Surrogate-model predictions

Q: What does ML-predicted r2SCAN+rVV10 give for the WSi2(101) [I4/mmm]/YGe3(010) [Cmcm] interface?
A: The work of separation is 2.43 J/m².